# Predictions of a model fitted to DFT (not simulated directly)

When Ta(110) bonded to NiSi2(111) is calculated with ML-r2SCAN+rVV10 (remark: this method failed a lab check), the work of separation is 3.92 J m⁻².
We ran ML-r2SCAN+rVV10 on CoAl(110) bonded to CaO(110) (remark: this method failed a lab check) and found that its work of separation is 1.68 J m⁻².